All values below are estimates from a machine-learned model of what the named method would give, not calculations or measurements. Some random noise has been added.

At the ML-predicted r²SCAN level, the relaxed film-substrate work of separation for Ir(001) deposited over 1.1e15 atoms/cm² of sulfur on β-gallia-type Al2O3(100) (remark: not checked against measurements) is 0.06 J/m².
Question: For the Ga/Si(110) heterointerface hosting an extra silver atom between lattice sites (remark: an idealized interface), what is the best-site segregation energy (interface minus semiconductor interior) in ML-predicted r²SCAN? Answer: about -2.7 eV.
What does ML-predicted r²SCAN give for the interface segregation energy (referenced to the dopant inside the semiconductor, negative if the best interface site attracts it) of tellurium on the Si sublattice at the junction of Yb and Si(110) (remark: an idealized interface)? about -2.7 eV.
At the ML-predicted r²SCAN level, the segregation energy (minimum dopant energy over interface sites minus its energy within the semiconductor) for an extra carbon atom between lattice sites at the interface between YPd3 and Si(001) (remark: an idealized interface) is about -2.6 eV.
ML-predicted HSE06 puts the attachment energy (one extra neutral interstitial joining a neutral cluster, positive if bound) for an extra hafnium atom between lattice sites held at a vacancy decorated with two Zn on adjacent substitutional sites in diamond cubic Si (Fd-3m) at 3.2 eV.
Next is the Mo(110)/baddeleyite-type HfO2(111) interface with 2.1 atoms of hydrogen per square nanometre (remark: this method failed a lab check: a work of adhesion's change between two substrates), where ML-predicted r²SCAN+rVV10 puts the relaxed film-substrate work of separation at about 1.2 J/m².
With exchange and correlation described by ML-predicted r²SCAN, the energy of segregation (dopant at the optimal interface site minus dopant in the semiconductor) for interstitial zirconium at the interface that Si(111) forms with IrGe (remark: an idealized interface) is -3.73 eV.
This section concerns a film of TiN(001) on NiGe(111) with hydrogen impurities at 1.2e15 cm⁻² at the interface (remark: not checked against measurements), whose relaxed separation work (lower of the values for leaving the impurity on the film or on the substrate) in ML-predicted r²SCAN is 0.2 J/m².
Estimated solute segregation energy (energy with the dopant at its preferred interface site less that with it in the semiconductor) for the Mn_i defect at an interface site in the GdSi2/Si(001) stack (remark: an idealized interface) (ML-predicted r²SCAN): -3.1 eV.
Q: What is the ML-predicted r²SCAN relaxed separation work (lower of the values for leaving the impurity on the film or on the substrate) for an overlayer of In(101) on β-gallia-type Al2O3(100) with oxygen impurities at 7.7e14 cm⁻² at the buried interface (remark: not checked against measurements)? A: 0.2 J/m².
For Ag(111) on Sr-ended SrHfO3(010) with chlorine at 0.46 monolayer coverage where the two meet (remark: this method failed a lab check: a work of adhesion's change between two substrates), ML-predicted r²SCAN+rVV10 gives the relaxed separation energy per unit area as about 0.8 J/m².
Result for the F_{Ge}–Se_{Ge} complex in Ge, ML-predicted HSE06 level, binding energy for neutral defects (positive = bound): 1.5 eV.
In this work, the incremental binding energy (separate cluster and interstitial minus the combined complex, all neutral) for the tungsten interstitial trapped by a single Sb2V defect in diamond-cubic Ge (Fd-3m) at the ML-predicted HSE06 level is 2.19 eV.
The ML-predicted r²SCAN+rVV10 functional places the relaxed work of separation for Sn(100) in contact with YB6(111) across an interface containing 4.3 atoms of chlorine per square nanometre (remark: this method has passed no lab check, and failed one on pairs that react) at 0.5 J/m².
Based on ML-predicted r²SCAN, the relaxed work of separation (cost per unit area of detaching the film, with the impurity on the more favourable face) for an overlayer of Cu(111) on NaTaO3(010) with fluorine at 12.3 atoms per nm² at the buried interface (remark: not checked against measurements) is estimated at 0.9 J/m².
